Properties predicted by machine learning for real and hypothetical materials

Calculations on LaPt4CuGa2 (Pmn21) with ML-r2SCAN meta-GGA yield an energy of formation of -0.79 eV per atom. Calculations on Fr9Rb3Zn8Cl8F20 (P-1) with ML-r2SCAN meta-GGA yield a mean electron mass of 0.47 electron masses. Calculations on the Zn4Tc3NiAg6(111) surface (Pmma) with ML-r2SCAN meta-GGA yield a surface energy of 1.36 J/m². Calculations on MgMnTi2O6 (C2/c) with ML-r2SCAN meta-GGA yield an energy of formation of -2.98 eV per atom. With ML-r2SCAN+rVV10, we obtain for 1L MoSi2N4 in contact with Al(100) a unrelaxed work of separation of 0.30 J/m². Calculations on the (31-2) surface of N2C3 (C2/m) (from the bulk band edges) with ML-r2SCAN meta-GGA yield an ionization potential of 7.13 eV. Calculations on a neutral O vacancy in Cu2SnO5 (P2) (O-rich) with ML-r2SCAN+rVV10 yield a defect formation energy of 1.13 eV. With ML-r2SCAN+rVV10, we obtain for a-SiO2-Al2O3-CaO (molar ratio 50.3:19.8:29.9) (remark: a learned potential made the glass) a Young's modulus of 81 GPa. With ML-r2SCAN meta-GGA, we obtain for F-terminated diamond(111) contacted by W an interface energy of -1.88 J/m². With ML-r2SCAN meta-GGA, we obtain for ZrCuSiW (P-3m1) a resistivity at 300 K of 36.8 μΩ cm. With ML-HSE06 hybrid DFT, we obtain for C14H18Cl2N2O2Ti (Cc) an estimated band gap of 3.84 eV. Calculations on ZrNi2Si2 on GaN(10-10) with ML-r2SCAN meta-GGA yield an interface energy of 1.35 J/m². With ML-r2SCAN+rVV10, we obtain for amorphous La82Ca10Hf8 oxynitride with 50% N (remark: a learned potential made the glass) a formation energy of -2.44 eV/atom. With ML-r2SCAN meta-GGA, we obtain for ScCo4N5 (Pmma) an estimated band gap of 0.00 eV. With ML-r2SCAN meta-GGA, we obtain for a neutral Cl vacancy in TmWO4Cl (P-1) (Cl-rich) a defect formation energy of 3.79 eV. Calculations on a-Al2O3-SiO2-Y2O3 (molar ratio 53.2:38.7:8.1) with ML-r2SCAN+rVV10 (remark: a learned potential made the glass) yield a Young's modulus of 121 GPa. With ML-r2SCAN+rVV10, we obtain for Ti-terminated Ti2GaC(0001) (211 MAX type) covered by Sb(0001) (remark: this method failed a lab check) a work of separation of 2.19 J/m². Calculations on the β-Al1.25In0.25Ga0.5O3/β-Al0.5In0.25Ga1.25O3 interface, (−201) orientation, at the in-plane lattice constant of β-Al0.75Ga1.25O3 with an ML model of a dielectric-dependent hybrid+SOC (remark: this method failed a lab check) yield a hole barrier from the first layer into the second of -0.27 eV. Calculations on 1L MoSSe (S side down) in contact with Sn(100) with ML-r2SCAN+rVV10 yield a unrelaxed work of separation of 0.44 J/m². With ML-r2SCAN meta-GGA, we obtain for the Ti4NbFe(110) surface (C2/m) a surface energy of 2.14 J/m². With ML-r2SCAN meta-GGA, we obtain for a-Mg0.7Sc0.24Y0.06O0.64N0.34 (remark: a learned potential made the glass) an estimated gap with tail states of 2.37 eV. With ML-r2SCAN meta-GGA, we obtain for Li8Ca3CdO8 (Cc) a shear modulus of 61 GPa. With ML-HSE06 hybrid DFT, we obtain for Al on Ge's site in GeS (Pnma) (remark: further charges may be stable) a transition level above valence band (0/-1) of 1.04 eV. Calculations on a-Te86Ga6Ge4As4 with an ML model of a learned potential yield a density of 5.62 g/cm³.